Rough figures, taken from calculations and perturbed at random

crystal	symmetry	system	method	remark	result
wurtzite BeO	P63mc	B on Be's site next to F on O's site	approximate HSE06	B_Be–F_O(-3) can rearrange into a lower defect; B_Be–F_O(-4) can rearrange into a lower defect; B_Be–F_O(-4) may not be converged; B_Be–F_O can rearrange into a lower defect	-3/-4 thermodynamic level (from VBM) 8.62 eV
C	Fd-3m	0 state of interstitially diffusing Zn, diamond-cubic	approximate HSE06	At the lowest form the closed shell isn't the lowest electronic state; In r2SCAN, at the lowest form, the triplet lies only -0.04 eV from the closed shell before it relaxes, and no path was calculated in it	diffusion barrier (along [1 0 -1]) 1.84 eV
Ga2O3	C2/m	sulfur migration by the vacancy mechanism, β-phase, on O's site, paired with a vacancy of O, charge 0	approximate r2SCAN	-	energy barrier for diffusion (excluding formation) (along [0 1 0]) 3.51 eV
hafnon (HfSiO4)	-	La_Hf substitution next to the oxygen vacancy	approximate HSE06	-	transition level above valence band (-2/-3) 7.19 eV
Al2O3	R-3c	H interstitial in charge state +1, corundum	approximate r2SCAN	-	migration barrier (in all three dimensions) 1.18 eV
4H-SiC	-	Al in interstitial configuration in the +3 charge state	approximate r2SCAN	-	energy barrier for diffusion (excluding formation) (within the (0 0 1) plane) 2.04 eV
wurtzite GaN	-	Cr interstitial in the +3 charge state, unpaired electrons: 3	approximate r2SCAN	-	migration barrier (within the (0 0 1) plane) 2.18 eV
HfO2	Pca21	complex of a Ta_Hf substitution and zirconium on the hafnium site	approximate HSE06	-	pair binding energy (Ta_Hf(0) + Zr_Hf(0) → Ta_Hf–Zr_Hf(0)) -0.17 eV